# Neural-network predictions for known or invented materials (not calculations)

Calculations on Cr2Ag2SeS3 (space group #8) with ML-DFT-r2SCAN yield a vibrational free energy (200 K) of 10.0 meV/atom.
With ML-r2SCAN+rVV10, we obtain for P (space group #64) a vibrational free energy (200 K) of 42.2 meV/atom.